Likewise, Gd2Ru5N4 possesses an ML-estimated lattice thermal conductivity of 5.7 W/(m K).
Likewise, Cs2PdP2 possesses an ML-estimated lattice thermal conductivity of 0.76 W/(m K).